According to ML-r2SCAN with hybrid band edges, amorphous Be0.5Ti0.5O1.09N0.27 on monolayer WS2 (remark: a learned potential made the glass; this method failed a lab check) has a conduction band discontinuity ΔE_c (positive if higher in Be0.5Ti0.5O1.09N0.27) of 0.60 eV.
At the ML-DFT (r2SCAN) level, Ag39ZnY14C14 in I4/mmm, #139 shows an estimated E_g of 0.00 eV.
At the ML-r2SCAN+rVV10 with HSE06 band edges level, Fe_Nb in NbAg3Se2S2 in Cmm2, #35 (remark: further charges may be stable) shows an ε(0/-1) − E_v of 0.83 eV.
According to ML-DFT (r2SCAN), Ga5NdAs in P4/mmm, #123 has a compression modulus of 64 GPa.
At the ML-hybrid DFT (HSE06) level, AlSr3O4F(011) in Pnma, #62 (from the bulk band edges) shows an IP of 5.10 eV.
According to ML-DFT (r2SCAN), Sn4NiGa8La8(001) in P-4, #81 has a surface energy γ of 0.80 J/m².
According to an ML model of the study of adsorption in HSE06+D4 (starting from r2SCAN's structures), the (10-1) surface of Ag2CuO(SeO3) in Pc has a HSE06-D4 adsorption energy of NH3 of -1.08 eV.
At the ML-r2SCAN+rVV10 level, a tetragonal ZnF2(110)/tetragonal AgIn5Se8(001) junction (remark: this method failed a lab check) shows a work of separation of 0.29 J/m².